{"compound": "FrGdW2O8", "space_group": "C2/c", "method": "ML-r²SCAN+U", "bulk modulus [GPa]": 95}